Machine-learning estimates, not calculations

CdTe, Se_Te with a neighbouring V_Te in charge state +1, zinc-blende / ML-r2SCAN / migration energy 1.44 eV
zinc-blende ZnTe, Mn_i defect directly beside the Ge-on-Zn substitution / estimated HSE06 / binding energy evaluated at the valence band's top -0.88 eV
4H-SiC, substitutional N on the Si sublattice paired with P on the Si site / estimated HSE06 / pair binding energy for a Fermi level at the valence band's top -0.35 eV
polar orthorhombic HfO2, S replacing an O atom paired with Si substituting for O / ML-predicted HSE06 / neutral binding energy 1.32 eV
GaP, Be_Ga bound to a nearest-neighbour Ga vacancy [-4], zinc-blende / ML-estimated r2SCAN / rate-limiting migration barrier 2.05 eV
romarchite (SnO), Mo on Sn's site next to Ta on Sn's site / surrogate HSE06 / binding energy for all-neutral constituents 0.14 eV
α-Al2O3 in R-3c, Li_Al substitution next to Y on the Al site / ML-predicted HSE06 / binding energy (positive if they attract) (Fermi level at the valence band's top) 0.43 eV
fluorite-type CoSi2, Na on the Si site paired with a Si vacancy / surrogate r2SCAN / migration barrier 2.12 eV
α-quartz SiO₂ in P3₂21, No. 154, interstitial vanadium diffusion, +1 charge state / surrogate r2SCAN / migration barrier 0.71 eV
zinc-blende InP, As on In's site next to I on P's site / surrogate HSE06 / binding energy of the pair in charge state +2 0.86 eV
wurtzite ZnO in P63mc, nearest-neighbor pair of Se at an O site and As substituting for Zn / ML-predicted HSE06 / reaction energy gain for As_Zn(+2) + Se_O(0) → As_Zn–Se_O(+2) 0.27 eV
diamond cubic Si in Fd-3m, first-neighbour pair formed by the Ag-on-Si substitution and a single Cl interstitial / estimated HSE06 / binding energy (positive if they attract) (Fermi level at the valence band's top) 0.71 eV
bixbyite Sc2O3, Sc-site Mn with an adjacent Sc vacancy in the -2 charge state / estimated r2SCAN / migration barrier 2.58 eV
wurtzite GaN, single Ca atom replacing Ga next to the C-on-N substitution / ML-predicted HSE06 / complex binding energy, C_N(0) + Ca_Ga(0) → C_N–Ca_Ga(0) 0.76 eV
wurtzite BeO, C_O-F_O pair / surrogate HSE06 (remark: shallow levels aren't counted) / CBM-referenced depth of ε(+5/+4) 9.22 eV
rutile GeO2, +2 state of the interstitial S atom / ML-HSE06 / migration enthalpy 1.6 eV
MgO in Fm-3m, Lu atom occupying a Mg site next to a Li atom at an interstitial site / ML-HSE06 / binding energy (positive if they attract) (Lu_Mg(+1) + Li_i(+1) → Lu_Mg–Li_i(+2)) -0.51 eV
Y3Al5O12, interstitial Sb atoms with charge +1, garnet / ML-predicted r2SCAN / activation energy for migration 0.78 eV
monoclinic ZrO2, N on O's site next to interstitial N / surrogate HSE06 (remark: shallow levels aren't counted) / position of the +1/0 level above the VBM 2.43 eV
HfZrO4 in Pc, C on O's site next to interstitial Co, an ordered alloy / surrogate HSE06 (remark: shallow levels aren't counted) / thermodynamic +1/0 level above the valence band 3.05 eV
zinc-blende GaAs, interstitial Fe next to interstitial H / ML-estimated HSE06 / binding energy (positive if they attract) (Fe_i(0) + H_i(-1) → Fe_i–H_i(-1)) 0.53 eV
rhombohedral LaAlO3, nearest-neighbour pair of Ga substituting for Al and one Nb atom in place of a host Al atom / ML-estimated HSE06 / association energy for Ga_Al(0) + Nb_Al(+2) → Ga_Al–Nb_Al(+2) 0.1 eV
TaN, Ni on N moving with a neighbouring V_N, WC-type / surrogate r2SCAN / migration energy 4.75 eV
cubic ZnS, single C atom replacing S and a vacancy on the Zn sublattice on neighbouring sites / ML-HSE06 / binding energy (positive if they attract) (C_S(-1) + v_Zn(-2) → C_S–v_Zn(-3)) -0.92 eV